At the ML-DFT-r2SCAN level, the (081) Fe$_2$RhSn$_3$ surface [Cmmm, #65] shows a work function of 4.40 eV.
According to ML-r2SCAN+rVV10, the (10-10) Br$_9$Cs$_3$Th$_2$ surface [P6$_3$/mmc, #194] (from the bulk band edges) has an ionisation energy of 3.28 eV.
At the ML-DFT-r2SCAN level, AuLa$_2$Mg$_4$Pt [Amm2, #38] shows a shear modulus of elasticity of 28.2 GPa.
According to ML-DFT-r2SCAN, YRuIrSi2 [I-4m2] has a shear modulus of elasticity of 108 GPa.
At the ML-HSE06 + spin-orbit coupling level, the AlP$_{1-x}$Sb$_x$ (x = 0.625)/Hg$_{0.1875}$Cd$_{0.125}$Mg$_{0.6875}$Se interface, strained to InP (001) (remark: this method failed a lab check) shows a conduction-band offset (Hg$_{0.1875}$Cd$_{0.125}$Mg$_{0.6875}$Se minus AlP$_{0.375}$Sb$_{0.625}$) of -0.56 eV.
At the ML-r2SCAN+rVV10 level, a-Y$_{0.61}$B$_{0.39}$O$_{0.64}$N$_{0.57}$ (remark: a learned potential made the glass) shows a mass density (ρ) of 4.41 g/cm^3.
At the ML-r2SCAN+rVV10 level, Mg$_3$S$_8$Sr$_3$Ti [P1, #1] shows an effective mass of electrons of 4.6 m0.
At the ML-DFT-HSE06 level, the (10-10) surface of LiTaO2 [P63/mmc] (from the bulk band edges) shows an ionisation energy of 4.03 eV.
According to ML-DFT-r2SCAN, amorphous Mo84B12Ta4 (remark: a learned potential made the glass; the modulus is about 15% above a fully relaxed glass's) has a Young's modulus of 187 GPa.
According to ML-DFT-r2SCAN, the (10-1) Sn$_2$Ta$_3$ surface [P2$_1$/m, #11] has a work function of 4.41 eV.
According to ML-DFT-r2SCAN, MnRu$_3$Ti$_4$ [P4/mmm, #123] has a shear modulus of elasticity of 102 GPa.
At the ML-DFT-HSE06 level, a $\mathrm{Ba_{K}}$ center in KNdS$_2$ [R-3m, #166] (remark: further charges may be stable; 4f levels left out) shows a donor level (+/0) above E$_v$ of 3.07 eV.
According to ML-r2SCAN with HSE06 band edges, ScNi$_2$ on GaN(10-10) (remark: this method failed a lab check) has a Schottky barrier Φ$_n$ of 1.10 eV.
At the ML-DFT-r2SCAN level, LaOs$_2$ on InP(110) shows an interface energy of -1.31 J/m^2.
At the ML-DFT-r2SCAN level, the (112) surface of Mo4O [I4/mmm] shows a work function of 4.23 eV.
At the ML-RPBE level, the (0001) surface of TlPaSe3 [R-3] shows a DFT-RPBE adsorption energy E$_{ads}$ of H of 1.04 eV.
According to ML-DFT-HSE06, the (11-2) Ca$_4$MnO$_5$ surface [C2/m, #12] (from the bulk band edges) has an ionisation energy of 4.01 eV.
At the ML-DFT-r2SCAN level, the (13-1) As$_{14}$Ca$_3$Ge$_2$Hg$_3$ surface [P-1, #2] shows a surface energy γ of 0.48 J/m^2.
At the ML-r2SCAN+rVV10 with HSE06 band edges level, Ti$_5$Te$_4$(100) (I4/m)/Li$_3$Sb(110) (Fm-3m), lattice match 4 (remark: this method failed a lab check) shows a Schottky barrier Φ$_n$ of 0.55 eV.
At the ML-DFT-r2SCAN level, the (10-11) PbPd surface [P6$_3$/mmc, #194] shows a surface energy γ of 0.81 J/m^2.
According to ML-r2SCAN+rVV10 with HSE06 band edges, Fm-3m NaF(100) on Imma MgB7(010) has a valence-band offset (NaF minus MgB$_7$) of -5.64 eV.
According to ML-r2SCAN+rVV10 with HSE06 band edges, a $\mathrm{Va_{As}}$ center in As$_4$In$_2$SiZn [I-4, #82] (remark: further charges may be stable) has an acceptor level (0/−) above E$_v$ of 0.78 eV.
According to ML-DFT-r2SCAN, a Bi$_3$Tl/SiO$_2$ stack (remark: a learned potential made the glass) has an unrelaxed interfacial separation energy per unit area of 0.09 J/m^2.
At the ML-r2SCAN+rVV10 level, P-62m Pd2Si(10-10) on Fm-3m Cu(100), fit 3 (remark: this method failed a lab check) shows a work of separation of 3.15 J/m^2.